Machine-learning estimates, not calculations

According to ML-predicted r2SCAN+rVV10, R3m BaTiO3(11-20) on Pm-3m TlBr(100) has a work per unit area to separate the interface into two free surfaces of 0.26 J m⁻².

According to ML-predicted r2SCAN+rVV10, monoclinic BaBiO3(111) on orthorhombic RbO(001) has a work per unit area to separate the interface into two free surfaces of 0.46 J m⁻².

According to ML-predicted r2SCAN+rVV10, CrSi2-type TaGe2(10-11) on cubic GeTe(111) (remark: this method failed a lab check: work of separation) has a work per unit area to separate the interface into two free surfaces of 1.27 J m⁻².

According to ML-predicted r2SCAN+rVV10, hexagonal WB2(10-12) on orthorhombic PtSi(100) has a work per unit area to separate the interface into two free surfaces of 3.07 J m⁻².

According to ML-predicted r2SCAN+rVV10, rhombohedral HgIn(01-12) on orthorhombic perovskite YScO3(110) (remark: this method failed a lab check: work of separation) has a work per unit area to separate the interface into two free surfaces of 0.88 J m⁻².

According to ML-predicted r2SCAN+rVV10, cubic Co2MnSi(211) on MAX-phase Ti2GaN(0001) has a work per unit area to separate the interface into two free surfaces of 4.67 J m⁻².

At the ML-predicted r2SCAN+rVV10 level, P-3m1 BaMg2P2(10-11) on P63/mmc LaSeF(10-10) shows a work per unit area to separate the interface into two free surfaces of 0.62 J m⁻².

At the ML-predicted r2SCAN+rVV10 level, TiAl3-type NbGa3(001) on tetragonal InBi(001) shows a work per unit area to separate the interface into two free surfaces of 1.3 J m⁻².

At the ML-predicted r2SCAN+rVV10 level, Fm-3m YSe(100) on Fm-3m Rb2O(100) (remark: this method failed a lab check: work of separation) shows a work per unit area to separate the interface into two free surfaces of 0.23 J m⁻².

According to ML-predicted r2SCAN+rVV10, Pm-3m Ti3AlN(110) on P-6m2 MoP(10-11) has a work per unit area to separate the interface into two free surfaces of 4.89 J m⁻².

According to ML-predicted r2SCAN+rVV10, Fm-3m DyH2(110) on Cc Cu2SiS3(010) (remark: this method failed a lab check: work of separation) has a work per unit area to separate the interface into two free surfaces of 1.76 J m⁻².

According to ML-predicted r2SCAN+rVV10, monoclinic Ni3Sn4(100) on monoclinic ZnAs2(100) (remark: this method failed a lab check: work of separation) has a work per unit area to separate the interface into two free surfaces of 1.72 J m⁻².

According to ML-predicted r2SCAN+rVV10, tetragonal TlInTe2(110) on tetragonal CuInSe2(110) has a work per unit area to separate the interface into two free surfaces of 0.77 J m⁻².

At the ML-predicted r2SCAN+rVV10 level, hexagonal Ru(0001) on tetragonal MgH2(110) (remark: this method failed a lab check: work of separation) shows a work per unit area to separate the interface into two free surfaces of 2.13 J m⁻².

According to ML-predicted r2SCAN+rVV10, hexagonal NbSe2(0001) on cubic YPd3(111) has a work per unit area to separate the interface into two free surfaces of 1.99 J m⁻².

At the ML-predicted r2SCAN+rVV10 level, face-centered cubic Au(100) on orthorhombic Ru4Si3(001) shows a work per unit area to separate the interface into two free surfaces of 2.81 J m⁻².

According to ML-predicted r2SCAN+rVV10, B35 CoSn(20-21) on cubic Ni3Ge(100) has a work per unit area to separate the interface into two free surfaces of 4.09 J m⁻².

At the ML-predicted r2SCAN+rVV10 level, hexagonal TaSi2(10-11) on monoclinic Ta2Te3(20-1) shows a work per unit area to separate the interface into two free surfaces of 0.77 J m⁻².

At the ML-predicted r2SCAN+rVV10 level, body-centered cubic Na(111) on hexagonal NbSe2(0001) shows a work per unit area to separate the interface into two free surfaces of 1.55 J m⁻².

At the ML-predicted r2SCAN+rVV10 level, α-Ga(001) on Cu3Au-type NbIr3(100) shows a work per unit area to separate the interface into two free surfaces of 4.57 J m⁻².

According to ML-predicted r2SCAN+rVV10, cubic Rb2Se(110) on tetragonal InGaP2(100) [zincblende (110)] has a work per unit area to separate the interface into two free surfaces of 0.7 J m⁻².

At the ML-predicted r2SCAN+rVV10 level, cementite-type Cr3C(001) on trigonal CaSb2O6(10-11) (remark: this method failed a lab check: work of separation) shows a work per unit area to separate the interface into two free surfaces of 3.36 J m⁻².

According to ML-predicted r2SCAN+rVV10, L12 ThRh3(111) on cubic Pd3Sn(111) has a work per unit area to separate the interface into two free surfaces of 3.61 J m⁻².

According to ML-predicted r2SCAN+rVV10, rhombohedral Ti2O3(0001) on cubic HoTl(111) has a work per unit area to separate the interface into two free surfaces of 2.61 J m⁻².